Estimates, from a fitted model

For each compound: ML-estimated bulk modulus [gigapascals]; ML-estimated melting point T_m [K]; ML-estimated formation enthalpy [eV/at.]
Eu₀.₇Sr₀.₃MnO₃ 182 1940 -2.73
CaGe₂HO₆ 85 1324 -2.20
BaGd₂Sc₂O₇ (I4/mmm, #139) 140 2454 -3.76
Mg3Ir3Ge8 115 1249 -0.37
ErVS₄ 60 1475 -1.41
Li₅Pb₂O₆ (P3̄1m, #162) 78 1271 -1.66
Cs₀.₇₈₀₂K₀.₀₄₉₈Fe₁.₇₂Se₂ 21.2 1155 -0.74
Na₀.₁₅Sr₀.₈₅Cl₂ 32.7 1033 -2.75
Cu₃Sb₂Se₈ 41.8 741 -0.22
CeIn₅Ni 74 1237 -0.40
CePtSi₆ (P4/mmm, #123) 116 1531 -0.52
BiSeCl 30.0 804 -0.67
Mn₀.₁Fe₀.₉F₂ 98 1305 -2.51
SrLaMg₂O₆ (P4/mmm, #123) 122 1906 -2.94
Sn₀.₄Mg₀.₆ 40.3 925 -0.23
Ca₂.₉₉Ba₀.₀₁Fe₁.₉₆Al₀.₀₄Si₃O₁₂ 156 1819 -2.99
Ce3ReO8 139 2152 -3.19
Cu₃C 139 1223 0.35
Mg₃WO₆ 149 2113 -2.79
K(OsSb₃)₄ 100 1427 -0.15
InGaMo₂ 158 1537 -0.04
La₅Zr₅O₁₇ 167 2602 -3.88